Surrogate-model predictions for possibly hypothetical materials (not simulated directly).

When FeVF<sub>4</sub> (Cmmm) is calculated with ML-r²SCAN+U (remark: without LO-TO splitting), the maximum zone-center phonon frequency (no LO-TO splitting) is 500 cm-1.
When KCa<sub>3</sub>VBi<sub>2</sub>O<sub>11</sub> (P2<sub>1</sub>) is calculated with ML-PBE0 (remark: without LO-TO splitting), the maximum zone-center phonon frequency (no LO-TO splitting) is 792 cm-1.
We ran ML-r2SCAN meta-GGA on TiGeO<sub>4</sub> (I4<sub>1</sub>/a) (remark: without LO-TO splitting) and found that its maximum zone-center phonon frequency (no LO-TO splitting) is 806 cm-1.
When GdCoIn<sub>5</sub> (C2/m) is calculated with ML-r2SCAN meta-GGA (remark: without LO-TO splitting), the maximum zone-center phonon frequency (no LO-TO splitting) is 206 cm-1.